Estimates, from a fitted model

ML-estimated bulk modulus B [gigapascals]
AlH2SO5: 55
RbBr3 (rubidium tribromide) [Pnma]: 8
YFeH3N3: 90
Cs3Sb1.5Gd0.5Br9: 13
LaIn4Fe2: 80
Ca3TeO6 (calcium orthotellurate): 130
ZnH2 (zinc hydride): 23
PbAl2Ge2O8: 73
Sm2Ti2Cu4O11: 120
Ru3PbO8: 170
RbBa2Mg2ZnF11: 56
Mg4Zr2O7(OH)2: 120
Na3MgTi2BrO6: 62
Ho2Ti4N6C: 220
Li9Si4 [Cmcm]: 35
PdPS3: 19
Ba2VFeO6 [I4/m]: 110
Na3InF6: 42
TbSe2: 80
SrBrCl [P4/nmm]: 35
La1.25Gd0.75O3: 120
VMnNi: 140
MnLiSb [F-43m]: 36
Pr1.5La0.5Si4N6C: 150
FeLa2S4: 74
MnNAg [P-62m]: 110
Ge(LiO)2 [P-3m1]: 49
Ti3N: 160
Ba1.92Zr0.104Hf0.936O4: 120
Pb2EuBr6: 21
F: 4.0
Tm2W2O7: 180